Properties predicted by machine learning (not calculations):

We ran ML-r2SCAN and HSE06 on LuCuB5O10 (Ibam) and found that its electronic part of the relative permittivity (ε$_{el}$) is 2.92.
When Gd9 Lu1 O18 Sm2 (P2/c, No. 13) is calculated with ML-HSE06, on the structure from r2SCAN, the electronic part of the relative permittivity (ε$_{el}$) is 3.79.
When Cd3 Mg1 S4 (I-42m, No. 121) is calculated with ML-DFT (r2SCAN), the high-frequency dielectric constant ε$_∞$ (r2SCAN) is 4.96.
When Bi1 O3 Sc1 (Pnma, No. 62) is calculated with ML-PBE0, the electronic part of the relative permittivity (ε$_{el}$) is 5.38.
We ran ML-r2SCANh on Ca3Hf2O7 (Cmc21) and found that its electronic part of the relative permittivity (ε$_{el}$) is 3.70.
When Ag1 Ba1 S1 Te2 Y1 (Cmcm, No. 63) is calculated with ML-r2SCAN and r2SCAN+rVV10, the electronic part of the relative permittivity (ε$_{el}$) is 7.48.
We ran ML-DFT (r2SCAN) on C$_{13}$H$_{14}$Co (Pc, No. 7) and found that its high-frequency dielectric constant ε$_∞$ (r2SCAN) is 3.44.
When Al3 C3 Tm1 (P6$_3$/mmc, No. 194) is calculated with ML-DFT (r2SCAN), the electronic part of the relative permittivity (ε$_{el}$) is 10.2.